* Bi6Mo2TeO18 in P-31c, temperature: 300: ML-r²SCAN isotopically pure average lattice thermal conductivity at 300 K (r2SCAN, BTE) 1.42 W/mK
* amorphous Y-Si-Zr-O (cation ratio Y:Si:Zr = 50:41:9): ML-HSE06 (remark: a learned potential made the glass) estimated bandgap energy with band tails included 5.51 eV